Surrogate-model predictions

Q: What does ML-estimated r²SCAN+rVV10 give for a film of hexagonal Ti2GaC(0001) on α-Mg3Sb2(10-11) (remark: this method failed a lab check: work of separation)?
A: The work of separation is 2.51 J/m².

Task: estimate the ML-estimated r²SCAN+rVV10 result for a film of tetragonal MoSi2(001) on rhombohedral NaInSe2(11-20) (remark: this method failed a lab check: work of separation).
Answer: work of separation 1.07 J/m²

Task: estimate the ML-estimated r²SCAN+rVV10 result for I4/mmm In(001) on Cmcm LaRh(001).
Answer: work of separation 2.07 J/m²

Q: What does ML-estimated r²SCAN+rVV10 give for Fm-3m Pt(110) on Pm-3m TbHg(110)?
A: The work of separation is 4.48 J/m².

Task: estimate the ML-estimated r²SCAN+rVV10 result for a film of trigonal Ag2F(10-10) on cubic LaSb(100).
Answer: work of separation 1.61 J/m²

Q: What does ML-estimated r²SCAN+rVV10 give for a film of rhombohedral SrCN2(11-20) on rhombohedral BaTiO3(11-20)?
A: The work of separation is 1.04 J/m².

Q: What does ML-estimated r²SCAN+rVV10 give for Fm-3m Co2MnGa(110) on I-43d Sc4C3(110) (remark: this method failed a lab check: work of separation)?
A: The work of separation is 2.94 J/m².

Q: What does ML-estimated r²SCAN+rVV10 give for P-3m1 SnSe2(0001) on Pnnm OsSb2(010)?
A: The work of separation is 0.32 J/m².

Q: What does ML-estimated r²SCAN+rVV10 give for R-3m Ca2PI(0001) on Fm-3m PbS(111)?
A: The work of separation is 0.32 J/m².

Q: What does ML-estimated r²SCAN+rVV10 give for a film of cubic AlSb(111)A on trigonal BaMg2P2(0001)?
A: The work of separation is 1.27 J/m².

Task: estimate the ML-estimated r²SCAN+rVV10 result for a film of orthorhombic Zr3AlN(010) on rhombohedral CaCN2(11-20) (remark: this method failed a lab check: work of separation).
Answer: work of separation 1.31 J/m²

Q: What does ML-estimated r²SCAN+rVV10 give for a film of tetragonal TmOI(001) on trigonal CaZn2P2(10-11)?
A: The work of separation is 0.37 J/m².

Task: estimate the ML-estimated r²SCAN+rVV10 result for a film of trigonal Ag2F(01-11) on α-Pt2Si(101).
Answer: work of separation 1.61 J/m²

Task: estimate the ML-estimated r²SCAN+rVV10 result for a film of orthorhombic NiSi(001) on AlB2-type YSi2(10-11).
Answer: work of separation 2.1 J/m²

Q: What does ML-estimated r²SCAN+rVV10 give for Pa-3 RuS2(100) on Fm-3m NaBr(110)?
A: The work of separation is 0.49 J/m².

Task: estimate the ML-estimated r²SCAN+rVV10 result for P42/mnm SnO2(100) on I4/mmm Sr3Ti2O7(001).
Answer: work of separation 0.78 J/m²

Task: estimate the ML-estimated r²SCAN+rVV10 result for a film of α-Ti2Se(110) on hcp Tl(0001).
Answer: work of separation 1.83 J/m²

Q: What does ML-estimated r²SCAN+rVV10 give for Mg(0001) on TaN-ended Ta2N(11−21) (ε-Fe2N structure) (remark: this method has passed no lab check, and failed one on pairs that react)?
A: The work of separation is 2.54 J/m².

Q: What does ML-estimated r²SCAN+rVV10 give for Fm-3m ThGe(100) on Pm-3m LaMg(110)?
A: The work of separation is 1.72 J/m².

Q: What does ML-estimated r²SCAN+rVV10 give for R-3m Ba2NF(10-14) on P4/nmm PbBrF(001)?
A: The work of separation is 0.43 J/m².

Q: What does ML-estimated r²SCAN+rVV10 give for a film of tetragonal SrGa4(103) on cubic Bi4Si3O12(110) (remark: this method failed a lab check: work of separation)?
A: The work of separation is 0.95 J/m².

Q: What does ML-estimated r²SCAN+rVV10 give for a film of cubic YZn(100) on half-Heusler LiAlGe(110) (remark: this method failed a lab check: work of separation)?
A: The work of separation is 2.18 J/m².

Q: What does ML-estimated r²SCAN+rVV10 give for a film of tetragonal Y2BiO2(101) on tetragonal TiGa3(101)?
A: The work of separation is 1.46 J/m².

Q: What does ML-estimated r²SCAN+rVV10 give for a film of hexagonal YB2(10-11) on body-centered tetragonal In(001)?
A: The work of separation is 1.84 J/m².